Estimates, from a fitted model

Columns: ML-estimated thermal conductivity [W/(m K)]; ML-estimated enthalpy of formation ΔH_f [eV/atom]; ML-estimated modulus of elasticity [GPa]
Ca₂YbSb₂ = 1.79 -1.20 65
Hf₃S₄Cl = 6.4 -1.80 98
RbAg₅Te₃ = 0.193 -0.34 29.9
Ca₃I₃N = 1.38 -1.64 43.6
I-42d AgInS1.94Se0.06 = 1.10 -0.53 42.2
BaLa₂CO₆ = 1.70 -3.14 93
K₂SnI₃Br₃ = 0.466 -1.15 13.9
CuCr₁.₁₆Sn₀.₈₄S₄ = 1.35 -0.68 90
Ir₀.₅₄V₀.₄₆O₂ = 12.8 -1.58 233
LuH₅CVO₄F = 1.55 -1.74 73
Mg0.97Cd0.03Ag0.95Sb = 4.02 -0.27 61
Ir₀.₉₂Fe₀.₀₈O₂ = 58 -0.91 238
BaAl₂GeS₆ = 1.01 -1.37 55
Sr₂SiSe₄ = 0.94 -1.61 44.6
Ba3GeCl2O4 = 1.51 -2.84 61
TaI₅ (tantalum pentaiodide) = 0.69 -0.47 18.3
SbCoSe = 6.3 -0.37 181
P-3m1 YbZn2Bi2 = 1.92 -0.41 48.8
Ga₀.₅Zn₀.₅N = 34.8 -0.45 235
Ti₀.₆Ta₀.₄Y₀.₀₀₂₁ = 11.5 -0.02 79
LiCs₉Bi₆Cl₉F₁₉ = 0.415 -2.37 26.2
GaGeTe₃ = 1.04 -0.27 41.0
AuEuSeCl₄ = 0.72 -1.37 23.2
Lu₀.₂₅Ho₀.₇₅ = 10.2 -0.10 66